A machine-learned model estimated all of the following values to approximate the stated functional; they are not calculations or measurements. Some random noise has been added.

The table lists the ML-HSE06 pair stabilization energy (energy saved by combining two neutral defects into a neutral complex) for a complex of the Be-on-Al substitution and Cr at an interstitial site at nearest-neighbour separation in LaAlO3 as 5.7 eV.
According to ML-r2SCAN, the film-substrate work of separation (including relaxation, with the impurity remaining on the surface where it is more stable) for an overlayer of Re(0001) on CrB-type VB(111) with C at an areal density of 10.5 nm^-2 at the buried interface (remark: not checked against measurements) equals 4.1 J/m².
The ML-r2SCAN data give the bulk-to-interface transfer energy (dopant energy at the best interface site minus that in the semiconductor) for S on the Si sublattice located at the Si(110)/YB12 boundary (remark: an idealized interface) as -2.52 eV.
Evaluating the pair binding strength (energy by which the neutral pair lies below its separate neutral constituents) for a complex of one Hf atom in an interstitial position and W substituting for Si at nearest-neighbour separation in silicon with ML-HSE06 gives about 2.57 eV.
Here the dopant segregation energy (positive if the dopant prefers the semiconductor interior to every interface site) for a single Au interstitial at the boundary between Si(110) and a film of HfGa3 (remark: an idealized interface) is given by ML-r2SCAN as -2.8 eV.
ML-HSE06 predicts the vacancy-dopant cluster binding energy (amount by which the neutral cluster lies below all its isolated neutral parts) for a vacancy whose nearest neighbours include one Zn and three Sn in Ge (Fd-3m) to be 2.55 eV.
